Crystal	Method	Remark	Work of separation [J/m²]
Pb(111)/anti-CdI2-type Ta₂C(0001) interface	ML-r2SCAN+rVV10	this method failed a lab check	2.6
Pt3Sn(111) on BaO(001) (rock salt structure)	ML-r2SCAN+rVV10	this method failed a lab check	1.1
Ni(111)/CuAl2-type Ta₂Si(101) interface	ML-r2SCAN+rVV10	this method failed a lab check	4.7
Zn(0001)/matlockite-type LaOBr(001) interface	ML-r2SCAN+rVV10	this method failed a lab check	0.3
Al(001)/Pb-terminated tetragonal perovskite-type PbTiO₃(100) interface	ML-r2SCAN+rVV10	this method failed a lab check	0.7
Bi(0001)/La-terminated X1 oxyorthosilicate-type La₂SiO₅(010) interface	ML-r2SCAN+rVV10	this method failed a lab check	0.4
Sr(001)/zircon-type HfSiO₄(101) interface	ML-r2SCAN+rVV10	this method failed a lab check	1.5
K(110)/calcite-type MgCO₃(101̄4) interface	ML-r2SCAN+rVV10	this method failed a lab check	0.3
Rh(111)/In₂O₃(011̄2) (corundum type) interface	ML-r2SCAN+rVV10	this method failed a lab check	2.1
Tl(0001)/Ti-terminated orthorhombic perovskite-type CaTiO₃(010) interface	ML-r2SCAN+rVV10	this method failed a lab check	0.6
Pt(001) on B-ended ZrB2(0001) (aluminium diboride structure)	ML-r2SCAN+rVV10	this method failed a lab check	5.1
Na(110)/fluorite-type SrF₂(110) interface	ML-r2SCAN+rVV10	this method failed a lab check	0.4
Ta(110) on HfSi2(101) (C49 structure)	ML-r2SCAN+rVV10	this method failed a lab check	4.1
Pt(001)/Si-terminated FeSi-type CoSi(111) interface	ML-r2SCAN+rVV10	this method failed a lab check	4.3
V(110)/rock salt-type NaF(110) interface	ML-r2SCAN+rVV10	this method failed a lab check	1.0
Sb(0001) on Zr-ended Zr2SnC(0001) (211 MAX structure)	ML-r2SCAN+rVV10	this method failed a lab check	2.1
Cd(0001)/rutile-type OsO₂(110) interface	ML-r2SCAN+rVV10	this method failed a lab check	1.5
Ir(001)/ThH2-type Pt₂Si(101) interface	ML-r2SCAN+rVV10	this method failed a lab check	3.7
Cr(110) on Ni2B(101) (CuAl2 structure)	ML-r2SCAN+rVV10	this method failed a lab check	4.5
Sb(0001)/TiSi-terminated Mn5Si3-type Ti₅Si₃(0001) interface	ML-r2SCAN+rVV10	this method failed a lab check	1.4
K(110)/TaN-terminated TaN(0001) (ε-TaN type) interface	ML-r2SCAN+rVV10	this method failed a lab check	1.4
RuAl(110) on IrSi(011) (MnP structure)	ML-r2SCAN+rVV10	this method failed a lab check	3.8
Mg(0001)/rock salt-type TiN(001) interface	ML-r2SCAN+rVV10	this method failed a lab check	1.1
Ir(001)/lithium niobate-type LiTaO₃(101̄0) interface	ML-r2SCAN+rVV10	this method failed a lab check	1.5
Al3Sc(111) on LiYF4(112) (scheelite structure)	ML-r2SCAN+rVV10	this method failed a lab check	0.5
RuAl(110)/SiO₂(001) (α-cristobalite type) interface	ML-r2SCAN+rVV10	this method failed a lab check	2.1
Ru(0001)/CrB-type NbB(010) interface	ML-r2SCAN+rVV10	this method failed a lab check	5.1
Nb(110)/fluorite-type PbF₂(110) interface	ML-r2SCAN+rVV10	this method failed a lab check	1.5
K(110)/Hf-terminated orthorhombic perovskite-type SrHfO₃(010) interface	ML-r2SCAN+rVV10	this method failed a lab check	0.7
Zn(0001) on TiN(110) (rock salt structure)	ML-r2SCAN+rVV10	this method failed a lab check	2.2
Cu₃Au(111)/rock salt-type VN(001) interface	ML-r2SCAN+rVV10	this method failed a lab check	1.7
CuPd(110)/fluorite-type PbF₂(111) interface	ML-r2SCAN+rVV10	this method failed a lab check	0.8